ML-r2SCAN+rVV10 with HSE06 band edges predicts that Pb(111) deposited on MoO3(100) has an electron barrier of 0.42 eV.
ML-r2SCAN+rVV10 with HSE06 band edges gives Fe(110) deposited on corundum-type Ga2O3(01−12) an electron barrier of 1.13 eV.